{"compound": "P6/mmm LaCu2(0001) on Fd-3m TiW(100) [bcc (100)]", "method": "ML-r2SCAN+rVV10", "contact potential [eV]": 0.81}
{"compound": "monoclinic Zn6Mn2In", "space_group": "C2/m", "method": "ML-r2SCAN meta-GGA", "resistivity times mean free path [×10⁻¹⁶ Ω m²]": 14.9}
{"compound": "cubic YHfB3Sb", "space_group": "P-43m", "method": "ML-r2SCAN meta-GGA", "cohesive energy [eV/atom]": 5.88}
{"compound": "cubic TiRuPtGa", "space_group": "F-43m", "method": "ML-r2SCAN meta-GGA", "interband ε2 (0.75 eV)": 17.3}
{"compound": "orthorhombic Sc2Al4Ga3N9", "space_group": "Fdd2", "system": "temperature: 300 K", "method": "ML-r2SCAN meta-GGA", "lattice thermal diffusivity [mm²/s]": 13.8}
{"compound": "LiDyS2", "space_group": "R-3m", "method": "ML-r2SCAN meta-GGA", "highest longitudinal phonon frequency at gamma [cm-1]": 356}
{"compound": "monoclinic Mg6Mn5", "space_group": "C2/m", "method": "ML-r2SCAN meta-GGA", "unscreened plasma energy of free electrons [eV]": 2.68}
{"compound": "trigonal CsCaZn2(BO3)2F", "space_group": "P-31c", "system": "temperature: 300 K", "method": "ML-r2SCAN meta-GGA", "lattice thermal conductivity (c) [W/(m K)]": 1.26}
{"compound": "rhombohedral CdBi3O6", "space_group": "R3", "method": "ML-r2SCAN+U and HSE06", "size of hydrostatic d [pC/N]": 10.61}
{"compound": "monoclinic ZnNi3Pd2", "space_group": "P2/m", "method": "ML-r2SCAN meta-GGA", "lead of parallel spins over the best other order [meV per magnetic atom]": 5}
{"compound": "Cu2NiSiS4", "space_group": "Fmm2", "system": "at 300 K", "method": "ML-r2SCAN meta-GGA", "lattice thermal conductivity in 100 nm grains [W/(m K)]": 3.40}
{"compound": "monoclinic Nb6Cu2MoPt3W2", "space_group": "C2/m", "method": "ML-r2SCAN meta-GGA", "permittivity at 633 nm (ε2)": 33.2}